Surrogate-model predictions

At the surrogate r2SCAN+rVV10 level, C2/m TaSb2 (001) deposited on I4/mmm Y2BiO2 (103) shows a work of separation (WoS) of 1.63 J m⁻².

At the surrogate r2SCAN+rVV10 level, R-3 ZnGeO3 (0001) deposited on Pnma MgB4 (100) shows a work of separation (WoS) of 1.43 J m⁻².

At the surrogate r2SCAN+rVV10 level, Fm-3m RbCl(100) on Fm-3m K2PtCl6(100) shows a work of separation (WoS) of 0.19 J m⁻².

At the surrogate r2SCAN+rVV10 level, P6_3/mmc Sr (0001) deposited on I4/mcm CuAl2 (101) shows a work of separation (WoS) of 1.75 J m⁻².

At the surrogate r2SCAN+rVV10 level, P4_2/mnm RuO2 (101) deposited on I-42d AgGaSe2 (101) (remark: this method failed a lab check: work of separation) shows a work of separation (WoS) of 0.79 J m⁻².

According to surrogate r2SCAN+rVV10, Pm-3m Ni3Si(100) on F-43m VFeSb(100) (remark: this method failed a lab check: work of separation) has a work of separation (WoS) of 3.96 J m⁻².

According to surrogate r2SCAN+rVV10, F-43m ZrCoBi (110) deposited on C2/m AlNbO4 (110) has a work of separation (WoS) of 1.64 J m⁻².

According to surrogate r2SCAN+rVV10, Fm-3m Co2FeSi (100) deposited on Fm-3m NiSi2 (111) has a work of separation (WoS) of 3.72 J m⁻².

According to surrogate r2SCAN+rVV10, Fm-3m Ir (100) deposited on Cmcm BaPd (111) has a work of separation (WoS) of 2.95 J m⁻².

According to surrogate r2SCAN+rVV10, I4/m Ti4O5(101) on Cmcm TaB(010) has a work of separation (WoS) of 4.45 J m⁻².

At the surrogate r2SCAN+rVV10 level, Pnma Ni2Ge(100) on Cmcm ZrTe5(010) shows a work of separation (WoS) of 0.94 J m⁻².

At the surrogate r2SCAN+rVV10 level, R-3c CaCO3(10-14) on Pnma LaBO3(100) shows a work of separation (WoS) of 1.24 J m⁻².

At the surrogate r2SCAN+rVV10 level, Cc Ga2Se3 (010) deposited on F-43m AlSb (110) shows a work of separation (WoS) of 0.64 J m⁻².

At the surrogate r2SCAN+rVV10 level, Im-3m K (111) deposited on R-3m RbLaSe2 (0001) (remark: this method failed a lab check: work of separation) shows a work of separation (WoS) of 0.49 J m⁻².

At the surrogate r2SCAN+rVV10 level, Fd-3m ZrMo2 (111) deposited on P6_3mc BeO (0001)B (remark: this method failed a lab check: work of separation) shows a work of separation (WoS) of 2.87 J m⁻².

At the surrogate r2SCAN+rVV10 level, P6/mmm NbB2(0001) on P63/mmc LaSeF(10-10) (remark: this method failed a lab check: work of separation) shows a work of separation (WoS) of 0.83 J m⁻².